Estimates, from a fitted model

Columns: ML-estimated θ_D [kelvin]; ML-estimated melting point T_m [K]; ML-estimated atomic volume Ω [Å³/atom]; ML-estimated thermal conductivity [W m⁻¹ K⁻¹]; ML-estimated formation energy [eV/atom]
DyH6 | 424 710 8.36 3.6 -0.28
CuGe3B | 357 836 15.52 23 0.04
TbCd2Cu9 | 280 1182 14.49 51 -0.12
Ca2MnCo2P2O2 (I4/mmm) | 381 1569 14.02 5.6 -1.6
Zr5Ge2.82Ru0.18 | 356 2404 19.52 11 -0.9
CeV6Gd6 | 204 1243 23.2 4.6 0.02
YFe11.18Mo0.82 | 399 1557 13.39 11 -0.02
Tb3Zn4Pd4 | 239 1286 18.69 22 -0.73
PrB2Os2 | 313 2287 14.86 17 -0.43
SrPtP3 | 322 1460 19.82 3.7 -0.9
Au0.9Ru0.1 | 158 1193 16.63 34 0.12
YbSi2 (ytterbium disilicide) | 355 1574 18.34 21 -0.55
Al0.47Ga0.53GeSr (P6/mmm) | 280 1290 24.9 12 -0.56
SiBiSe3 | 189 1010 26.8 1.0 -0.44
Be3V1.6P0.4O8 | 628 1410 11.03 4.6 -2.7
Cs3Ge7S20Yb3 | 208 1217 25.9 1.1 -1.1
Re0.39Mo0.61 | 368 2537 15.22 22 0.01
TiCAuN | 343 1588 11.97 16 -0.52
Ir0.145Cr0.435Rh0.36Se2 | 254 1259 19.35 2.4 -0.52
ordered Si0.5Sn0.5Ni (Fm-3m) | 343 1221 14.13 54 -0.36
HfSbRh | 297 2031 20.0 10 -1.0
Gd0.1Lu0.9Ge2Co2 | 343 1711 15.61 23 -0.57
Co6Cu6C | 386 1184 11.00 27 0.10
TiSeAs (Im-3m) | 372 1450 17.87 2.9 -0.9
B2.4Mo5P0.6 | 504 2447 12.04 24 -0.40
LaPt4Sn12 | 195 1168 23.5 10 -0.51
V0.97Sb1.97P0.03 | 259 1264 20.2 4.2 -0.17
AsSnTe3 | 168 722 30.3 0.60 -0.15
TiPIr | 404 2100 13.83 8 -1.1
Ga2V3Sn2 | 354 1258 16.78 3.2 -0.18
Zr4Cu3Ge | 321 1555 17.57 12 -0.44
Nb3BSe6 | 252 1628 19.93 1.8 -0.9